Machine-learning estimates, not calculations

* TiRe(111)/Pd3S(001) junction: ML-predicted r2SCAN+rVV10 interface separation energy 4.53 J/m^2
* CuZn(110) on Ti-ended TiB2(0001): ML-predicted r2SCAN+rVV10 (remark: this method has passed no lab check, and failed one on pairs that react) work of interfacial separation per unit area 4.1 J/m^2
* Cs2GeF6(111)/hexagonal MoTe2(0001) junction: ML-predicted r2SCAN+rVV10 interface separation energy 0.2 J/m^2
* Zr(10-10)/Ti(10-11) junction: ML-predicted r2SCAN+rVV10 interface separation energy 3.82 J/m^2
* Ti3AlN(110)/Sr2Nb2O7(010) junction: ML-predicted r2SCAN+rVV10 (remark: this method failed a lab check: work of separation) interface separation energy 3.33 J/m^2
* Pnnm CuSe2(010) on I4/m Hf5Te4(100): ML-predicted r2SCAN+rVV10 interface separation energy 0.72 J/m^2
* Pm-3m YMg(100) on P-6m2 WC(10-10): ML-predicted r2SCAN+rVV10 interface separation energy 3.79 J/m^2
* CdTe(110)/CrN(100) junction: ML-predicted r2SCAN+rVV10 interface separation energy 0.54 J/m^2